ML-r2SCAN meta-GGA gives Be2GeS4 (P-42m) a maximum harvesting FOM (e31,f)²/(ε_0ε_r) of 0.31 GPa.
ML-r2SCAN meta-GGA gives ZrNi2Pt (Cmcm) an optical absorption per unit volume of a small spherical particle in water between 400 and 700 nm of 9.8 μm²/μm³.